# Output of a DFT surrogate for known or invented materials

crystal & space group & method & result \\
\hline
Al₆MnAc₁₇O₃₆ & P1, No. 1 & ML-r²SCAN & density ρ 7.8 g cm⁻³ \\
CaAlGa3 & C2 & ML-r²SCAN & minimum unscreened plasma energy over polarizations 2.5 eV \\
Sr₂GeSe₂S₂ & Ama2, No. 40 & ML-r2SCAN and r2SCAN+rVV10 & refractive index anisotropy (Δn) 0.09 \\
La3Zn4In7 & C2/m & ML-r²SCAN & absorption cross section per unit volume of a small sphere in water from 700 to 1350 nm 3.9 μm²/μm³ \\
AlBiTeO₆ & Pna2₁, No. 33 & ML-r²SCAN & dimensionless Fröhlich coupling strength for electrons 2.4 \\
ScY₂Cl₈ & C2/m, No. 12 & ML-r2SCAN+U & cell volume per atom 26 Å3/atom \\
BiZnO₃ & P2₁/c, No. 14 & ML-r2SCAN shifted to the HSE06 gap & linear absorption coefficient (direct transitions, 589 nm) 2 per μm \\
Fe₂Ag₂Cr₂GeSi & P4̄m2, No. 115 & ML-r²SCAN & cell volume per atom 14 Å3/atom \\
Cd2HfO4 & R-3 & ML-HSE & electronic polarisability 13 Å³ per formula unit \\
Ni2NbSi & Fm-3m & ML-r²SCAN & vibrational free energy F_vib at T = 100 K 30 meV/atom \\
GeBi₃ & Imm2, No. 44 & ML-r2SCAN+rVV10 & absorption cross section per unit volume of a small sphere in water from 400 to 700 nm 7.6 μm²/μm³ \\
CsLaTi2O6 & Pm-3m & ML-r²SCAN & reflectivity below the band gap 0.17 \\